Learned estimates of DFT results for known or invented materials (not simulated directly).

Within ML-r²SCAN, B–N glass (72 at.% B and 28 at.% N, 2.540 g/cm3) (remark: a learned potential made the glass) is found to have a static dielectric constant ε_0 of 11.9. amorphous Ti51Nb32Bi17 oxide was studied in ML-r²SCAN (remark: a learned potential made the glass), where its static dielectric constant ε_0 equals 29.8. Within ML-r²SCAN, amorphous La53Al42Hf5 oxide (remark: a learned potential made the glass) is found to have a static dielectric constant ε_0 of 18.3. amorphous La45Al20Ti18Ge17 oxide was studied in ML-r²SCAN (remark: a learned potential made the glass), where its static dielectric constant ε_0 equals 18.0. Within ML-r²SCAN, amorphous Sr40Ta35Nb25 oxide (remark: a learned potential made the glass) is found to have a static dielectric constant ε_0 of 15.5. SiCaBMgOx glass (Si:Ca:B:Mg = 50:23:14:13) was studied in ML-r²SCAN (remark: a learned potential made the glass), where its static dielectric constant ε_0 equals 6.75. Within ML-r²SCAN, Hf-Y-Zn-O-N glass (cation ratio Hf:Y:Zn = 46:39:15, N/(N+O) = 0.41) (remark: a learned potential made the glass) is found to have a static dielectric constant ε_0 of 21.5. ZrYTiHfOx glass (Zr:Y:Ti:Hf = 47:28:18:7) was studied in ML-r²SCAN (remark: a learned potential made the glass), where its static dielectric constant ε_0 equals 22.8. TaScMgOx glass (Ta:Sc:Mg = 85:8:7) was studied in ML-r²SCAN (remark: a learned potential made the glass), where its static dielectric constant ε_0 equals 18.4. amorphous Zn66In16Sn14Ga4 oxide was studied in ML-r²SCAN (remark: a learned potential made the glass), where its static dielectric constant ε_0 equals 14.0. La-Sr-Lu-O-N glass (cation ratio La:Sr:Lu = 43:40:17, N/(N+O) = 0.43) was studied in ML-r²SCAN (remark: a learned potential made the glass), where its static dielectric constant ε_0 equals 20.8. Within ML-r²SCAN, amorphous Ge41Se30Ta29 (remark: a learned potential made the glass) is found to have a static dielectric constant ε_0 of 19.9. TaAlZrSiOx glass (Ta:Al:Zr:Si = 63:17:17:3) was studied in ML-r²SCAN (remark: a learned potential made the glass), where its static dielectric constant ε_0 equals 16.3. TiHfAlOx glass (Ti:Hf:Al = 60:29:11) was studied in ML-r²SCAN (remark: a learned potential made the glass), where its static dielectric constant ε_0 equals 23.4. InZnHfOx glass (In:Zn:Hf = 72:20:8) was studied in ML-r²SCAN (remark: a learned potential made the glass), where its static dielectric constant ε_0 equals 16.3. Within ML-r²SCAN, Ti-B-O-N glass (cation ratio Ti:B = 60:40, N/(N+O) = 0.38) (remark: a learned potential made the glass) is found to have a static dielectric constant ε_0 of 20.0. amorphous Nb93C7 oxynitride with 81% N was studied in ML-r²SCAN (remark: a learned potential made the glass), where its static dielectric constant ε_0 equals 31.1. Within ML-r²SCAN, HfAlTeLaOx glass (Hf:Al:Te:La = 61:17:12:10) (remark: a learned potential made the glass) is found to have a static dielectric constant ε_0 of 17.7. Within ML-r²SCAN, ZnSnWSiOx glass (Zn:Sn:W:Si = 59:16:13:12) (remark: a learned potential made the glass) is found to have a static dielectric constant ε_0 of 12.6. Within ML-r²SCAN, Sn–Ge–Te glass (29 at.% Sn, 20 at.% Ge and 51 at.% Te) (remark: a learned potential made the glass) is found to have a static dielectric constant ε_0 of 39.4. ZnGaZrOx glass (Zn:Ga:Zr = 70:20:10) was studied in ML-r²SCAN (remark: a learned potential made the glass), where its static dielectric constant ε_0 equals 13.8. Within ML-r²SCAN, SiLuTaOx glass (Si:Lu:Ta = 46:32:22) (remark: a learned potential made the glass) is found to have a static dielectric constant ε_0 of 9.2. amorphous Ga72Sn16W12 oxide was studied in ML-r²SCAN (remark: a learned potential made the glass), where its static dielectric constant ε_0 equals 11.8. amorphous Ge52Ca38Al10 oxynitride with 37% N was studied in ML-r²SCAN (remark: a learned potential made the glass), where its static dielectric constant ε_0 equals 11.8. Within ML-r²SCAN, GaPMgOx glass (Ga:P:Mg = 55:36:9) (remark: a learned potential made the glass) is found to have a static dielectric constant ε_0 of 7.5. Within ML-r²SCAN, Sb–Te glass (63 at.% Sb and 37 at.% Te) (remark: a learned potential made the glass) is found to have a static dielectric constant ε_0 of 41.8. Within ML-r²SCAN, ZrHfYTiOx glass (Zr:Hf:Y:Ti = 62:23:8:7) (remark: a learned potential made the glass) is found to have a static dielectric constant ε_0 of 22.6. Ge–Te–Se glass (9 at.% Ge, 46 at.% Te and 45 at.% Se) was studied in ML-r²SCAN (remark: a learned potential made the glass), where its static dielectric constant ε_0 equals 20.8. HfCaOx glass (Hf:Ca = 78:22) was studied in ML-r²SCAN (remark: a learned potential made the glass), where its static dielectric constant ε_0 equals 17.6. amorphous Er44Si35Al21 oxide was studied in ML-r²SCAN (remark: a learned potential made the glass), where its static dielectric constant ε_0 equals 10.1. amorphous Cu53Zr23B24 oxide was studied in ML-r²SCAN (remark: a learned potential made the glass), where its static dielectric constant ε_0 equals 13.5. Y-Zn-O-N glass (cation ratio Y:Zn = 71:29, N/(N+O) = 0.33) was studied in ML-r²SCAN (remark: a learned potential made the glass), where its static dielectric constant ε_0 equals 19.7.